Machine-learning estimates for possibly hypothetical materials (not calculations):

Compound; Space group; Case; Method; Ionization energy [eV]
TiInPSe5(010); C2/m; -; ML-r2SCAN+rVV10; 5.43
TlAu2Rb3Sb2(001); Pm; -; ML-r2SCAN+rVV10; 2.47
NaF(0001); P63/mmc; -; ML-r²SCAN; 7.51
NpSrSbO6(010); Pna21; -; ML-r²SCAN; 5.02
HfMg2BiO6(0001); R3; -; ML-r²SCAN; 4.96
InAlS3; R3m; (11-20) surface; ML-r2SCAN+rVV10; 6.46
Be4I2Br3Cl3(10-11); P-3m1; -; ML-r2SCAN+rVV10; 6.75
GaBiNiO4(001); P2/m; -; ML-r²SCAN; 4.47